ML-r2SCAN+rVV10 with HSE06 band edges gives F on S's site in BS [R-3m] (in the growth that favours it most) (remark: further charges may be stable) a defect formation energy ΔH_D,q (q = +1, E_F = E_V) of 2.46 eV.